Ni4RaZn3 (space group P4/mmm) by ML-r²SCAN → modulus of rigidity 31.2 GPa
orthorhombic Ca2GaC2N5 (space group Pmma, #51) by ML-TASK → estimated bandgap 3.04 eV
Ba3Pt4Ge2 (space group C2/m) by ML-r²SCAN → estimated bandgap 0.00 eV
monoclinic SbTeCl3 (space group C2/m, #12) by ML-r²SCAN+rVV10 → effective mass of electrons 0.58 m_e
tetragonal Zr4OF (space group I4_1md, #109), neutral F vacancy, F-rich limit by ML-r²SCAN → E_form 4.72 eV
tetragonal Bi2RhY (space group P4/nmm, #129) by ML-r²SCAN+rVV10 → B0 74 GPa
tetragonal Zn12Sc(111) surface (space group I4/mmm, #139) by ML-r²SCAN → surface energy σ 1.14 J m-2
monoclinic Lu4Na2Si9ON16 (space group Cm, #8) by ML-r²SCAN → r2SCAN electronic dielectric constant 4.49
monoclinic Ca7Ge2TaN9 (space group P2_1/m, #11), neutral Ge vacancy, Ge-rich limit by ML-r²SCAN → E_form 4.23 eV
monoclinic Ta4HgO11(31-3) surface (space group C2/c, #15), from the bulk band edges by ML-r²SCAN → ionization potential 7.91 eV
Tm3TiTe3PS (space group Pmmn) by ML-r²SCAN → electron-phonon resistivity at 300 K 84 μΩ cm
tetragonal Cu2Ni5Y3(110) surface (space group P4/mbm, #127) by an ML model of the study of adsorption in HSE06 (starting from r²SCAN's structures) → CO adsorption energy (HSE06) -2.34 eV
tetragonal Al6Tl4SiO13 (space group I-4c2, #120) by ML-r²SCAN → modulus of rigidity 32.1 GPa
TcPt/HfO2 interface by ML-r²SCAN (remark: a learned potential made the glass) → rigid work of separation 2.16 J m-2
tetragonal Au4Co5Pd3(101) surface (space group P4/mmm, #123) by ML-RPBE → E_ads(H) from RPBE -0.24 eV
orthorhombic K4BaTe3 (space group Cmcm, #63) by ML-HSEsol → estimated bandgap 2.77 eV
rhombohedral NiMgB4O8 (space group R32, #155) by ML-HSE06 → estimated bandgap 5.54 eV
AgNbO3/PbSnxTi1−xO3 (x = 0.25) heterojunction, coherently strained to (001)-oriented SrTiO3 by an ML model of a dielectric-dependent hybrid+SOC (remark: this method failed a lab check) → valence-band offset (AgNbO3 minus PbSn0.25Ti0.75O3) -0.13 eV
In0.1875Al0.0625Ga0.75Sb/InAs heterojunction, coherently strained to (001)-oriented GaSb by ML-HSE06+SOC (remark: this method failed a lab check) → valence-band offset (In0.1875Al0.0625Ga0.75Sb minus InAs) 0.62 eV
triclinic C9H18Cl2N6OS (space group P-1, #2) by ML-r²SCAN+rVV10 → hole effective mass mp* 11.5 m_e
TaNi2/GaN(10-10) by ML-r²SCAN with HSE06 band edges (remark: this method failed a lab check) → electron Schottky barrier 0.85 eV
1L PbI2 in contact with RuO2(110) by ML-r²SCAN+rVV10 → unrelaxed W_sep 0.29 J m-2
tetragonal MnLaCa2 (space group P4mm, #99) by ML-r²SCAN → ħω_p 2.00 eV
monoclinic TiGa10Ca3Te20 (space group C2/m, #12) by ML-HSE06 → estimated bandgap 0.98 eV
amorphous 37Al2O3–28.8MgO–27.4SiO2–6.8SrO (mol%) by ML-r²SCAN (remark: a learned potential made the glass) → energy of formation (E_form) -3.06 eV per atom
orthorhombic CoCaO2(010) surface (space group Cmcm, #63) by ML-r²SCAN → surface energy σ 0.85 J m-2
F-43m InSb(110) on Fd-3m TiW(110) [bcc (110)] by ML-r²SCAN+rVV10 (remark: this method failed a lab check) → work of interfacial separation 2.39 J m-2
tetragonal AlInAs2(112) [zincblende (110)]/cubic BaSnO3(110) heterojunction by ML-r²SCAN+rVV10 with HSE06 band edges → valence-band offset (AlInAs2 minus BaSnO3) 3.02 eV
orthorhombic CoY2Si3 (space group Fmmm, #69) by ML-r²SCAN → modulus of rigidity 80 GPa
F-43m ZnTe(110) on P21/c TaON(100) by ML-r²SCAN+rVV10 with HSE06 band edges → valence-band offset (ZnTe minus TaON) 2.27 eV
rhombohedral AuAgSe2 (space group R3m, #160) by ML-HSE06 → estimated bandgap 0.00 eV
La(001) on In2O3(110) (bixbyite structure) by ML-r²SCAN+rVV10 with HSE06 band edges → electron Schottky barrier -0.61 eV